1. ScPt6Zn5 [Pmmm]: ML-DFT-r2SCAN plasma frequency 5.61 eV
2. La3RhZn [Fmmm]: ML-DFT-r2SCAN plasma frequency 2.69 eV
3. Nb3VC2P2 [P3m1]: ML-DFT-r2SCAN plasma frequency 4.46 eV
4. Ca5Pt2N2 [Ima2]: ML-r²SCAN+rVV10 plasma frequency 1.70 eV
5. MnRh6Zn5 [Cmmm]: ML-DFT-r2SCAN plasma frequency 4.06 eV
6. La6As5Se [C2/m]: ML-r²SCAN+rVV10 plasma frequency 2.88 eV
7. SrZrNiPdAu22 [I4/mmm]: ML-DFT-r2SCAN plasma frequency 4.28 eV
8. V3Fe3Sn4 [P4/mmm]: ML-DFT-r2SCAN plasma frequency 2.44 eV
9. PtCu3Zn4 [Pmma]: ML-DFT-r2SCAN plasma frequency 7.20 eV
10. Zr3Sc3TaBiCS3 [R3m]: ML-DFT-r2SCAN plasma frequency 2.82 eV
11. Ca2Mg2ScNi12Bi3 [P-4m2]: ML-DFT-r2SCAN plasma frequency 2.65 eV
12. Sr4ScAu3 [I4/mmm]: ML-DFT-r2SCAN plasma frequency 3.11 eV
13. Sr4YZn5 [Cmce]: ML-DFT-r2SCAN plasma frequency 3.66 eV
14. Zr5W [Cmmm]: ML-r²SCAN, from the Fermi surface mean plasma frequency 4.46 eV
15. Sc4As2S3 [P21/m]: ML-r²SCAN, from the Fermi surface mean plasma frequency 1.42 eV
16. Ta3Cr [P4/mmm]: ML-DFT-r2SCAN plasma frequency 6.62 eV
17. Sr3Zr4Ta4Mn [P-62m]: ML-DFT-r2SCAN plasma frequency 2.47 eV
18. Ge5Ru4Rh [P4/mmm]: ML-DFT-r2SCAN plasma frequency 5.13 eV
19. LaYC [P3m1]: ML-DFT-r2SCAN plasma frequency 2.52 eV
20. Sc2Ti2TlSnN2 [C222]: ML-DFT-r2SCAN plasma frequency 3.14 eV
21. HoAl2CoC2 [P42/mmc]: ML-DFT-r2SCAN plasma frequency 2.17 eV
22. Ba6IrPdAu2 [R3]: ML-DFT-r2SCAN plasma frequency 1.93 eV
23. La6V4Ga13Ir14Pt3 [P-3m1]: ML-DFT-r2SCAN plasma frequency 2.18 eV
24. ZnGa9Al2 [P2/m]: ML-DFT-r2SCAN plasma frequency 9.37 eV
25. Sc2AuIn [Fm-3m]: ML-DFT-r2SCAN plasma frequency 3.96 eV
26. Nb4WC4N [R-3m]: ML-DFT-r2SCAN plasma frequency 5.65 eV
27. Y2Sc3Pt2 [C2/m]: ML-DFT-r2SCAN plasma frequency 2.19 eV
28. V12Sn3Se2SO6 [P-6m2]: ML-DFT-r2SCAN plasma frequency 2.06 eV
29. Ni3Sn2Se2 [R-3m]: ML-DFT-r2SCAN plasma frequency 3.18 eV
30. SmRe2 [P63/mmc]: ML-DFT-r2SCAN plasma frequency 3.81 eV
31. Hf4N7Ge6 [Im-3m]: ML-DFT-r2SCAN plasma frequency 3.46 eV
32. VPd2Ir [Pnna]: ML-DFT-r2SCAN plasma frequency 3.61 eV